Surrogate-model predictions

We ran estimated HSE06 on lanthanum on the hafnium site paired with a missing hafnium atom in monoclinic HfO2 [P21/c] and found that its binding energy evaluated at mid-gap is -0.21 eV.
We ran surrogate HSE06 on Ga at a site normally held by Al immediately neighbouring substitutional Se on the O site in α-Al2O3 and found that its binding energy with pair and constituents neutral is 0.27 eV.
We ran surrogate HSE06 on the nearest-neighbour pair of one Te atom in place of a host Ge atom and the F-on-Ge substitution in diamond-cubic Ge [Fd-3m] and found that its association energy for F_Ge(-1) + Te_Ge(+2) + e⁻ → F_Ge–Te_Ge(0) is 2.04 eV.
We ran ML-estimated HSE06 on a complex of W at a site normally held by Ga and In substituting for Ga at nearest-neighbour separation in zinc-blende GaAs [F-43m] and found that its binding energy (positive if they attract) (between neutral defects) is 0.05 eV.
We ran ML-estimated HSE06 hybrid DFT on a complex of a vanadium interstitial defect and a chlorine interstitial defect in diamond cubic elemental silicon and found that its binding energy of the complex ((Clᵢ–vanadiumᵢ)²⁺ from Clᵢ¹⁺ + vanadiumᵢ¹⁺, isolated defects minus complex) is 0.53 eV.
When a nearest-neighbor pair of Zr substituting for W and C substituting for S in bulk 2H-WS2 is calculated with surrogate HSE06, the binding energy associated with C_S(0) + Zr_W(-2) → C_S–Zr_W(-2) is 0.1 eV.
We ran surrogate HSE06 on Nb on the Si sublattice in the first coordination shell of a single Re atom replacing Si in α-quartz SiO2 and found that its charge-conserving binding energy for Nb_Si(0) + Re_Si(0) → Nb_Si–Re_Si(0) is 1.05 eV.
When the Li_Ga-Ti_Ga complex in wurtzite GaN is calculated with estimated HSE06, the binding energy (positive if they attract) (Li_Ga(-1) + Ti_Ga(+1) → Li_Ga–Ti_Ga(0)) is 0.8 eV.
When the Ba-on-Mg substitution paired with a single Ti atom replacing Mg at nearest-neighbour distance in rock-salt MgO is calculated with ML-HSE06, the pair binding energy at total charge +2 is 0.28 eV.
When interstitial Co next to interstitial F in β-Ga2O3 is calculated with ML-predicted HSE06, the binding energy (positive if they attract) (Fermi level at the conduction band's bottom) is 0.7 eV.
We ran estimated HSE06 on Cu at an interstitial site immediately neighbouring Hf occupying one Zr site in baddeleyite (ZrO2) and found that its association energy for Hf_Zr(0) + Cu_i(+3) → Hf_Zr–Cu_i(+3) is 0.03 eV.
We ran ML-estimated HSE06 on the Si vacancy paired with a Ni atom at an interstitial site in 4H-SiC and found that its binding energy (positive if they attract) (v_Si(-3) + Ni_i(0) → v_Si–Ni_i(-3)) is 2.78 eV.